Estimated by a model fitted to DFT

[ML-r2SCAN+rVV10] orthorhombic ZrGe2(010) deposited on orthorhombic YSi(010): work of separation = 2.47 J/m2
[ML-r2SCAN+rVV10] tetragonal Sn(110) deposited on cubic PbSe(110) (remark: this method failed a lab check: work of separation): work of separation = 0.66 J/m2
[ML-r2SCAN+rVV10] monoclinic NbSe3(10-1) deposited on cubic RbI(100) (remark: this method failed a lab check: work of separation): work of separation = 0.22 J/m2
[ML-r2SCAN+rVV10] hexagonal YSi2(10-10) deposited on orthorhombic Sr3As4(110) (remark: this method failed a lab check: work of separation): work of separation = 1.06 J/m2
[ML-r2SCAN+rVV10] cubic HfRu(111) deposited on hexagonal Hf(10-11): work of separation = 4.78 J/m2
[ML-r2SCAN+rVV10] hexagonal Ta2GaC(0001) deposited on orthorhombic BaAg2(011): work of separation = 2.14 J/m2
[ML-r2SCAN+rVV10] rhombohedral Y2C(0001) deposited on cubic Ag(111): work of separation = 2.5 J/m2
[ML-r2SCAN+rVV10] cubic ScPt3(111) deposited on cubic NdHg(111): work of separation = 3.14 J/m2
[ML-r2SCAN+rVV10] cubic LaCd(100) deposited on cubic Si(100) (remark: this method failed a lab check: work of separation): work of separation = 3.97 J/m2
[ML-r2SCAN+rVV10] cubic La2Zr2O7(110) deposited on orthorhombic YF3(010): work of separation = 0.8 J/m2
[ML-r2SCAN+rVV10] tetragonal Pt2Si(101) deposited on hexagonal AlB2(10-12): work of separation = 2.66 J/m2
[ML-r2SCAN+rVV10] Mg(0001)/CaTiO3(100) interface (remark: this method failed a lab check: a work of adhesion's change between two substrates): work of separation = 0.92 J/m2
[ML-r2SCAN+rVV10] cubic TmTl(111) deposited on cubic ZrB12(111): work of separation = 3.39 J/m2
[ML-r2SCAN+rVV10] Fd-3m LaMg2(110) on Pbcn V2C(110): work of separation = 2.91 J/m2
[ML-r2SCAN+rVV10] monoclinic Ba2Bi2O5(10-1) deposited on cubic PbSe(111): work of separation = 0.71 J/m2
[ML-r2SCAN+rVV10] Cmcm YSi(111) on Fm-3m Ac(100): work of separation = 1.57 J/m2
[ML-r2SCAN+rVV10] P-3m1 MgBe2N2(10-11) on I4/mmm Ba2PbO4(110): work of separation = 1.09 J/m2
[ML-r2SCAN+rVV10] hexagonal Ho(10-10) deposited on orthorhombic NiB(010): work of separation = 3.4 J/m2
[ML-r2SCAN+rVV10] hexagonal ThNi2(10-10) deposited on cubic Ca(110): work of separation = 3.06 J/m2
[ML-r2SCAN+rVV10] cubic PtAl(110) deposited on cubic ScPd3(110): work of separation = 3.67 J/m2
[ML-r2SCAN+rVV10] P6/mmm NbAu2(10-10) on F-43m BeS(111)A (remark: this method failed a lab check: work of separation): work of separation = 2.06 J/m2
[ML-r2SCAN+rVV10] Fm-3m Ir2P(100) on Ia-3 Pr2O3(100) (remark: this method failed a lab check: work of separation): work of separation = 2.02 J/m2
[ML-r2SCAN+rVV10] Cu3Au(111)/TiAl-terminated Ti3AlC(001) interface (remark: this method has passed no lab check, and failed one on pairs that react): work of separation = 2.98 J/m2
[ML-r2SCAN+rVV10] cubic ScRh3(111) deposited on rhombohedral LiRhO2(0001) (remark: this method failed a lab check: work of separation): work of separation = 1.22 J/m2